Throughout this document, values are a machine-learned model's estimates of what the named functional would produce, not calculations or measurements. Some random noise has been added.

What does surrogate HSE06 give for the binding energy (positive if they attract) (between neutral defects) of a phosphorus–hydrogen defect pair (P_Te–H_Te) in cadmium(II) telluride? 0.49 eV.
The surrogate HSE06 binding energy Eb (> 0 is attractive) for neutral pair from neutral constituents for F on As's site next to Si on As's site in cubic BAs (F-43m) is 1.63 eV.
For reference, the surrogate HSE06 Eb for neutral defects (isolated defects minus complex) for a substitutional nickel impurity at the germanium site adjacent to interstitial carbon (Ni_Ge–C_i) in rutile GeO2 (P42/mnm) is about 2.0 eV.
[surrogate HSE06] The pair binding energy (neutral pair from neutral constituents, energy cost of separating the pair) for the vacancy–gold complex (Vac$_{Ti}$–Au$_{i}$) in anatase (titanium dioxide) is 4.07 eV.
Surrogate HSE06 | Au on Si's site next to Te on C's site in 3C-SiC (F-43m) | binding energy (positive if they attract) (between neutral defects) | about 3.0 eV
For a vacant N site complexed with interstitial vanadium in sinoite (disilicon dinitride oxide), surrogate HSE06 gives the association energy (neutral defects, positive = bound) as 3.5 eV.
For interstitial H next to interstitial Ta in zinc-blende ZnSe (F-43m), surrogate HSE06 gives the E_bind (isolated defects minus complex) for neutral defects as 2.16 eV.
If surrogate HSE06 is used for a vacancy of Si next to Sb on C's site in 3C-SiC (F-43m), the resulting association energy (positive means attraction) for neutral defects is 7.47 eV.
The surrogate HSE06 result for the binding energy (positive if they attract) (between neutral defects) of Be on Zn's site next to interstitial Al in wurtzite ZnO (P63mc) is 0.92 eV.
With the surrogate HSE06 functional, the E_b (neutral pair from neutral constituents, positive if bound) for Br on Se's site next to Sn on W's site in 2H-WSe2 (P63/mmc) works out to 1.81 eV.
Surrogate HSE06 predicts the pairing energy (positive means attraction) for neutral pair from neutral constituents for a $\mathrm{Ti_{i}}$-$\mathrm{H_{N}}$ pair in beta-Si$_{3}$N$_{4}$ to be 2.5 eV.
Based on surrogate HSE06, the binding energy (positive means attraction) for neutral pair from neutral constituents for interstitial Ni next to interstitial Ti in 3C-SiC (F-43m) is estimated at 1.6 eV.
For interstitial Cu next to interstitial W in Si2N2O (Cmc21), the surrogate HSE06 pairing energy (positive if bound) for neutral pair from neutral constituents is 1.4 eV.
Within surrogate HSE06, the pairing energy (isolated defects minus complex) for neutral defects for the Ga_W-Ni_i associate in tungstenite (WS2) (P6_3/mmc) comes to about 1.4 eV.
The surrogate HSE06 functional places the binding energy (positive if they attract) (between neutral defects) for the (As_{Ga} + Re_{Ga}) complex in GaN at about -0.3 eV.
In the case of the Fe-Re pair (Fe_Si–Re_Hf) in zircon-type HfSiO₄, the complex binding energy (positive if bound) for neutral pair from neutral constituents from surrogate HSE06 is 1.9 eV.
In surrogate HSE06, the E_bind (energy released on pairing) for neutral defects associated with a defect pair of a substitutional arsenic impurity at the oxygen site and a substitutional phosphorus impurity at the oxygen site (As_O–P_O) in anatase TiO₂ is 1.5 eV.
Surrogate HSE06 predicts the binding energy of the complex (neutral pair from neutral constituents, energy released on pairing) for the C-C pair (C_Ga–C_i) in beta-gallium(III) oxide (C2/m, #12) to be 1.98 eV.
